Estimated by a model fitted to DFT

ML-r2SCAN+rVV10 run on CuAu(101)/Al-terminated V2AlC(0001) (211 MAX type) stack (remark: this method has passed no lab check, and failed one on pairs that react) finished: work of interfacial separation per unit area = 3.22 J/m^2
ML-r2SCAN+rVV10 run on rock-salt HgPo(110) on top of hexagonal Ti5Si3(10-10) finished: interface separation energy = 2.57 J/m^2
ML-r2SCAN+rVV10 run on CsCl-type HoHg(110) on top of rhombohedral Al2O3(01-12) (remark: this method failed a lab check: work of separation) finished: interface separation energy = 1.68 J/m^2
ML-r2SCAN+rVV10 run on Pm-3m MgAu(111) on C2/m Gd3BiO3(20-1) (remark: this method failed a lab check: work of separation) finished: interface separation energy = 1.76 J/m^2
ML-r2SCAN+rVV10 run on cubic ScAl3(110) on top of cubic RbAu(110) (remark: this method failed a lab check: work of separation) finished: interface separation energy = 1.34 J/m^2
ML-r2SCAN+rVV10 run on CuAu(101)/LaScO3(010) (orthorhombic perovskite type) stack (remark: this method failed a lab check: a work of adhesion's change between two substrates) finished: work of interfacial separation per unit area = 1.17 J/m^2
ML-r2SCAN+rVV10 run on Pnma NiSi(001) on P6/mmm ZrB2(11-20) finished: interface separation energy = 3.73 J/m^2
ML-r2SCAN+rVV10 run on Ru(0001)/ZrO2(110) (polar orthorhombic hafnia structure) stack (remark: this method failed a lab check: a work of adhesion's change between two substrates) finished: work of interfacial separation per unit area = 1.97 J/m^2